Estimated by a model fitted to DFT

| compound | method | remark | ideal work of separation (W_sep) [J m-2] |
|---|---|---|---|
| orthorhombic Pt₂Ge₃(100)/cubic TmIn₃(100) interface | ML-predicted r2SCAN+rVV10 | - | 2.51 |
| Cmcm ZrSi2(001) on P63mc CdS(10-10) | ML-predicted r2SCAN+rVV10 | this method failed a lab check: work of separation | 0.99 |
| tetragonal Sr₄As₂O(001)/tetragonal SrMoO₄(101) interface | ML-predicted r2SCAN+rVV10 | - | 0.9 |
| orthorhombic PtGe(001)/orthorhombic LaRh(001) interface | ML-predicted r2SCAN+rVV10 | - | 2.61 |
| tetragonal MoO₂(101)/hexagonal CuAlO₂(11-20) interface | ML-predicted r2SCAN+rVV10 | this method failed a lab check: work of separation | 1.89 |
| hexagonal YbSi₂(11-20)/cubic LiH(100) interface | ML-predicted r2SCAN+rVV10 | this method failed a lab check: work of separation | 0.58 |
| cubic Ta(110)/rhombohedral PdCoO₂(0001) interface | ML-predicted r2SCAN+rVV10 | - | 6.08 |
| hexagonal Zr₅Si₃(10-10)/hexagonal Zn(0001) interface | ML-predicted r2SCAN+rVV10 | - | 2.95 |